Estimated by a model fitted to DFT

## I41/amd NbBO4(100) on F-43m GaN(111)A
estimated r2SCAN+rVV10 results
work of separation: 2.25 J/m²

## LaCd(111) [Pm-3m] on a WN(10-10) [P-6m2] substrate
estimated r2SCAN+rVV10 results
work of separation: 2.16 J/m²

## Co(10-11) [P63/mmc] on a LaSb(100) [Fm-3m] substrate
estimated r2SCAN+rVV10 results
work of separation: 2.18 J/m²

## Mg(0001) [P63/mmc] on a BaSiO3(001) [P212121] substrate
estimated r2SCAN+rVV10 results
remark: this method failed a lab check: work of separation
work of separation: 0.67 J/m²

## film of Rh(111) on MgSiN2(100) (β-NaFeO2 structure)
estimated r2SCAN+rVV10 results
remark: this method failed its lab check
work of separation: 2.61 J/m²

## Mo2N(001) [I41/amd] on a Sc2O2S(0001) [P63/mmc] substrate
estimated r2SCAN+rVV10 results
remark: this method failed a lab check: work of separation
work of separation: 1.9 J/m²

## Sr(10-10) [P63/mmc] on an YAg(110) [Pm-3m] substrate
estimated r2SCAN+rVV10 results
work of separation: 1.2 J/m²

## ScNi2(100) [Fd-3m] on a NiAl(110) [Pm-3m] substrate
estimated r2SCAN+rVV10 results
work of separation: 3.57 J/m²

## MgB2(10-11) [P6/mmm] on a RuO2(100) [P42/mnm] substrate
estimated r2SCAN+rVV10 results
work of separation: 4.24 J/m²

## I4/mmm In(101) on P6/mmm LaZn5(10-10)
estimated r2SCAN+rVV10 results
work of separation: 1.81 J/m²

## I4/mmm NbGa3(001) on Fd-3m ZrW2(100)
estimated r2SCAN+rVV10 results
work of separation: 4.55 J/m²

## ScS(100) [Fm-3m] on a ZrO2(100) [Pca21] substrate
estimated r2SCAN+rVV10 results
remark: this method failed a lab check: work of separation
work of separation: 1.79 J/m²

## Pbcn Mo2C(101) on Fm-3m SrF2(111)
estimated r2SCAN+rVV10 results
remark: this method failed a lab check: work of separation
work of separation: 0.92 J/m²

## P63/mmc VP(10-10) on Fd-3m Ti2C(100)
estimated r2SCAN+rVV10 results
work of separation: 2.63 J/m²

## YP(100) [Fm-3m] on a SrSe(100) [Fm-3m] substrate
estimated r2SCAN+rVV10 results
remark: this method failed a lab check: work of separation
work of separation: 0.47 J/m²

## Ni3Sn4(001) [C2/m] on a Sn(100) [I41/amd] substrate
estimated r2SCAN+rVV10 results
work of separation: 1.39 J/m²

## PdHg(110) [P4/mmm] on an YPt3(100) [Pm-3m] substrate
estimated r2SCAN+rVV10 results
work of separation: 2.86 J/m²

## Fm-3m Pt(111) on Pnma Pt3Ge2(001)
estimated r2SCAN+rVV10 results
work of separation: 2.83 J/m²

## AlB2(0001) [P6/mmm] on a RuP2(010) [Pnnm] substrate
estimated r2SCAN+rVV10 results
remark: this method failed a lab check: work of separation
work of separation: 2.63 J/m²

## Ca2ZnN2(001) [I4/mmm] on a GeAsSe(001) [Pnna] substrate
estimated r2SCAN+rVV10 results
work of separation: 0.53 J/m²

## ScS(100) [Fm-3m] on a BaTe3(001) [P-421m] substrate
estimated r2SCAN+rVV10 results
remark: this method failed a lab check: work of separation
work of separation: 0.79 J/m²

## Pt3Si(11-1) [C2/m] on a BaTiO3(100) [P4mm] substrate
estimated r2SCAN+rVV10 results
remark: this method failed a lab check: work of separation
work of separation: 1.36 J/m²

## FeP2(010) [Pnnm] on a HfO2(110) [Pca21] substrate
estimated r2SCAN+rVV10 results
work of separation: 1.44 J/m²

## LaMg(110) [Pm-3m] on a PrOI(001) [P4/nmm] substrate
estimated r2SCAN+rVV10 results
remark: this method failed a lab check: work of separation
work of separation: 0.38 J/m²